## Sr3Ga3SbSi2O14 in P321, #150, V(Sr) defect, at the chemical potential limit most favorable to the defect
ML-r²SCAN with HSE06 band edges results
remark: further charges may be stable
defect formation energy at mid-gap: 2.30 eV

## IrOF in Pmn2_1, #31
ML-DFT-r2SCAN results
G: 70 GPa

## KClO4 in F-43m
ML-DFT-r2SCAN results
formation energy: -0.59 eV atom⁻¹

## Fe3O2F5 in P2_1/c, #14
ML-r²SCAN+U results
hole eff. mass: 4.8 m_0

## AlGa6Te10 in P1, #1
ML-DFT-r2SCAN results
r2SCAN high-frequency relative permittivity: 8.8

## a-Sn0.45Pb0.23Si0.2Hf0.12O1.77
ML-r²SCAN+rVV10 results
remark: a learned potential made the glass
formation energy: -2.25 eV atom⁻¹

## Ag, dilute Sn solute
ML-DFT-r2SCAN results
E_sol relative to the pure solute element: 0.04 eV

## Re(0001) on CaMoO4(001) (scheelite structure)
ML-r²SCAN+rVV10 with HSE06 band edges results
barrier height ΦBn: 0.76 eV

## gadolinium/O-terminated diamond(111)
ML-r²SCAN with HSE06 band edges results
remark: this method failed a lab check; 4f levels left out
barrier height ΦBn: 4.11 eV

## Nb16Sn5C12 in P-6m2, #187
ML-DFT-r2SCAN results
electrical resistivity at 300 K: 33.9 μΩ-cm

## a-Zn0.1Se0.78S0.12
ML-r²SCAN+rVV10 results
remark: a learned potential made the glass
mass per unit volume: 4.06 g cm⁻³

## Zn in Fm-3m, dilute Sb solute
ML-DFT-r2SCAN results
E_sol relative to the pure solute element: 1.02 eV

## a-Na0.35Ge0.11Te0.54
ML-r²SCAN+rVV10 results
remark: a learned potential made the glass
mass per unit volume: 4.84 g cm⁻³

## thallium/β-Ga2O3(100)
ML-DFT-r2SCAN results
interfacial energy γ: 0.87 J m-2

## FeCo3(111) surface in Pm-3m, #221
ML-RPBE results
energy of nitrogen adsorption with the revised Perdew–Burke–Ernzerhof (RPBE) functional: -0.35 eV

## LaAl0.75Lu0.25O3/lead titanate, coherently strained to (001)-oriented LaGaO3
an ML model of a dielectric-dependent hybrid + SOC results
remark: this method failed a lab check
CBM of PbTiO3 relative to LaAl0.75Lu0.25O3: -2.74 eV